Surrogate-model predictions

tetragonal NbGa3(112)/monoclinic Bi2O3(010) stack by surrogate r2SCAN+rVV10 (remark: this method failed a lab check: work of separation) → work of separation per unit area 0.84 J/m²
cubic ErSb(100)/hexagonal Li3P(10-10) stack by surrogate r2SCAN+rVV10 (remark: this method failed a lab check: work of separation) → work of separation per unit area 0.63 J/m²